Estimates, from a fitted model

ML-estimated characteristic Debye temperature [K]:
Re3Ce2Sb5 | 229
Nb2VScSb2 | 312
InIrTa | 234
CaAg2As2 | 235
InPd2Ho | 230
Gd3B4Ni11 | 388
Li2Pt3Si | 271
Gd7Ni3.8Ge4.2Sn6 | 268
orthorhombic Zn0.29Ni1.71GeO4 [Pnma] | 534
Cu2RbH3Se2O10 | 313
Pd2SnGd | 203
Ba0.94Sr0.06Mn2P2 | 331
Al12Ru4Ca | 457
Ca2Cu2NiS2O2 | 300
HoMn4Al5.6Ta2.4 | 416
KIn0.03Cr0.97Se2 [R-3m] | 264
Ag8SbS6 | 152
hexagonal V0.0471Ti0.8949Fe1.902Mo0.156 [P63/mmc] | 480
HoNaTe2 | 192
NiSrSe2 | 242
Cu2SrP2 | 337
BaAg2SnTe4 | 142
PtSeCu2 | 197
Hf2.27Ni2Sn0.73 | 303